Properties predicted by machine learning (not simulated directly).

ML-r²SCAN gives Sr4PdIn3 (space group P4/mmm) a formation enthalpy of -0.51 eV per atom.
ML-r2SCAN+U predicts that Ba3Ca5Mn5Ti3O24 (space group No. 1) has a formation enthalpy of -2.85 eV per atom.